1. Pd4OF6 [P212121]: ML-r2SCAN meta-GGA largest thickness-shear coupling k² 0 %
2. Sr12La2Zn9F48 [Cc]: ML-r2SCAN meta-GGA largest thickness-shear coupling k² 2 %
3. AgZnAl2Te4 [I-4]: ML-r2SCAN+rVV10 and r2SCAN largest thickness-shear coupling k² 0 %
4. tetragonal PdCrSbO6 [P42nm, No. 102]: ML-r2SCAN+U and PBEsol+U largest thickness-shear coupling k² 0 %
5. AgFeSc2O4 [P-6m2]: ML-r2SCAN meta-GGA largest thickness-shear coupling k² 0 %
6. orthorhombic TiAs2O7 [Fdd2, No. 43]: ML-r2SCAN+U and HSE06 largest thickness-shear coupling k² 3 %
7. orthorhombic B(OH)3 [P212121, No. 19]: ML-r2SCAN meta-GGA largest thickness-shear coupling k² 2 %
8. trigonal BaSi4O9 [P321, No. 150]: ML-r2SCAN meta-GGA largest thickness-shear coupling k² 0 %
9. orthorhombic AlIn3Ga2N6 [Ccc2, No. 37]: ML-r2SCAN meta-GGA largest thickness-shear coupling k² 5 %
10. monoclinic Al6ZrO8(PO4)2 [C2, No. 5]: ML-r2SCAN meta-GGA largest thickness-shear coupling k² 4 %
11. tetragonal Ra3Sr9Al4O16F4 [P422, No. 89]: ML-r2SCAN meta-GGA largest thickness-shear coupling k² 0 %
12. LiBS2 [P21]: ML-r2SCAN meta-GGA largest thickness-shear coupling k² 5 %
13. orthorhombic Rb6Be4Cd2Se9 [C2221, No. 20]: ML-r2SCAN+rVV10 and r2SCAN largest thickness-shear coupling k² 1 %
14. tetragonal Sr3Ca3Mg15P6N8 [I4mm, No. 107]: ML-r2SCAN meta-GGA largest thickness-shear coupling k² 1 %
15. La11Gd3Sc12TcO41 [P21]: ML-r2SCAN meta-GGA largest thickness-shear coupling k² 0 %
16. Be17CrBi4Pd2O28 [R3]: ML-r2SCAN meta-GGA largest thickness-shear coupling k² 1 %
17. tetragonal Li5SbTe [I41md, No. 109]: ML-r2SCAN+rVV10 and r2SCAN largest thickness-shear coupling k² 2 %
18. tetragonal Na5InS8 [I-4, No. 82]: ML-r2SCAN meta-GGA largest thickness-shear coupling k² 7 %
19. trigonal PtSeS [P3m1, No. 156]: ML-r2SCAN+rVV10 and r2SCAN largest thickness-shear coupling k² 6 %
20. GeSe [Cmc21]: ML-r2SCAN+rVV10 and r2SCAN largest thickness-shear coupling k² 13 %
21. triclinic Rb2Te3 [P1, No. 1]: ML-r2SCAN+rVV10 and r2SCAN largest thickness-shear coupling k² 7 %
22. rhombohedral Li8VNb7O24 [R3, No. 146]: ML-r2SCAN meta-GGA largest thickness-shear coupling k² 49 %
23. monoclinic Ca2TeO5 [C2, No. 5]: ML-r2SCAN meta-GGA largest thickness-shear coupling k² 7 %
24. orthorhombic BeZnS2 [Pmc21, No. 26]: ML-r2SCAN meta-GGA largest thickness-shear coupling k² 0 %